Estimates, from a fitted model

# ML-estimated refractive index
Cd<sub>2</sub>Si<sub>3</sub>O<sub>8</sub>, 1.79
europium(II) bromide, 1.83
Nd0.9La0.1P3O9, 1.62
Zn<sub>3</sub>SiO<sub>4</sub>F<sub>2</sub> (space group Pnma), 1.68
ZnH4(ClO)2, 1.59
Cu<sub>0.64</sub>Zn<sub>0.36</sub>O, 2.60
Sn<sub>3</sub>S<sub>0.08</sub>N<sub>3.92</sub>, 2.76
CsIF<sub>2</sub>, 1.61
BP<sub>0.9</sub>N<sub>0.1</sub>, 2.98
RbDyICl5, 1.70
Cs2NaAlCl6 (space group No. 225), 1.64
CoH<sub>2</sub>PbBr<sub>3</sub>O<sub>2</sub>, 2.02
K<sub>0.4</sub>Rb<sub>1.6</sub>O, 1.78
Li<sub>2</sub>EuMnO<sub>4</sub>, 2.21
Tl<sub>3</sub>AsO<sub>3</sub> (space group R3m), 2.50
BaRuF6, 1.61
RuSiO4, 2.66
K3PrAs2O8 (space group P21/m), 1.67
Cd<sub>3</sub>(TeI)<sub>2</sub>, 2.47
Sr<sub>5</sub>Fe<sub>3</sub>F<sub>19</sub> (space group I4cm), 1.50
Sc<sub>1.12</sub>Y<sub>0.88</sub>O<sub>3</sub>, 2.04
Y<sub>3</sub>Zn<sub>9</sub>(OH)<sub>19</sub>Br<sub>8</sub>, 1.72
Ta2Ba3O8, 1.88
Cs3N, 2.51